Compound  Space group  Method  Remark  Result
Ca7In22O40  #5  ML-r²SCAN  -  bulk modulus B 137 GPa
FrNa2AlF6  #148  ML-r²SCAN  -  hole mass 14.7 mₑ
Mn2NbSe3  Pm  ML-r2SCAN+rVV10  -  ΔHf -0.78 eV atom⁻¹
amorphous titanium tantalum oxide (Ti0.66Ta0.34O2.17)  -  ML-r2SCAN+rVV10  a learned potential made the glass  E-modulus 108 GPa